Q: What does ML-r2SCAN+rVV10 give for glassy Ba–Ge–Se (21 at.% Ba, 27 at.% Ge and 52 at.% Se) (remark: a learned potential made the glass)?
A: The E_form is -0.79 eV atom⁻¹.

Task: estimate the ML-r2SCAN+rVV10 result for glassy GeZrInOx (Ge:Zr:In = 90:6:4) (remark: a learned potential made the glass).
Answer: E_form -1.80 eV atom⁻¹

Task: estimate the ML-r2SCAN+rVV10 result for glassy Ta0.58Bi0.22Si0.2Ox (remark: a learned potential made the glass).
Answer: E_form -2.74 eV atom⁻¹

Task: estimate the ML-r2SCAN+rVV10 result for glassy As–Se–S (39 at.% As, 14 at.% Se and 47 at.% S) (remark: a learned potential made the glass).
Answer: E_form -0.04 eV atom⁻¹

Q: What does ML-r2SCAN+rVV10 give for glassy Ge–Te–Se (20 at.% Ge, 67 at.% Te and 13 at.% Se) (remark: a learned potential made the glass)?
A: The E_form is 0.04 eV atom⁻¹.

Q: What does ML-r2SCAN+rVV10 give for glassy Zn0.51Ge0.31Ti0.18Ox (remark: a learned potential made the glass)?
A: The E_form is -2.00 eV atom⁻¹.

Task: estimate the ML-r2SCAN+rVV10 result for amorphous Si68Ta20Ni12 oxynitride with 11% N (remark: a learned potential made the glass).
Answer: E_form -2.64 eV atom⁻¹

Task: estimate the ML-r2SCAN+rVV10 result for amorphous Si45Hf41Al14 oxynitride with 50% N (remark: a learned potential made the glass).
Answer: E_form -2.28 eV atom⁻¹

Q: What does ML-r2SCAN+rVV10 give for glassy Si0.52Al0.46Na0.02Ox (remark: a learned potential made the glass)?
A: The E_form is -3.04 eV atom⁻¹.

Task: estimate the ML-r2SCAN+rVV10 result for glassy In–Sn–Ge–Se (56 at.% In, 11 at.% Sn, 16 at.% Ge and 17 at.% Se) (remark: a learned potential made the glass).
Answer: E_form -0.10 eV atom⁻¹

Task: estimate the ML-r²SCAN result for amorphous B64N13P23 (remark: a learned potential made the glass).
Answer: E_form -0.21 eV atom⁻¹

Task: estimate the ML-r²SCAN result for a-Ca–Zr–Ni (81 at.% Ca, 15 at.% Zr and 4 at.% Ni) (remark: a learned potential made the glass).
Answer: E_form 0.12 eV atom⁻¹

Q: What does ML-r2SCAN+rVV10 give for amorphous Si62Zn38 oxide (remark: a learned potential made the glass)?
A: The E_form is -2.54 eV atom⁻¹.

Task: estimate the ML-r²SCAN result for glassy strontium-silicon (25 at.% Sr and 75 at.% Si) (remark: a learned potential made the glass).
Answer: E_form -0.11 eV atom⁻¹

Q: What does ML-r2SCAN+rVV10 give for glassy W–Ge–N (22 at.% W, 53 at.% Ge and 25 at.% N, 2.334 g/cm3) (remark: a learned potential made the glass)?
A: The E_form is 0.04 eV atom⁻¹.

Q: What does ML-r2SCAN+rVV10 give for glassy Sn0.66Zr0.18B0.11Ga0.05Ox (remark: a learned potential made the glass)?
A: The E_form is -2.15 eV atom⁻¹.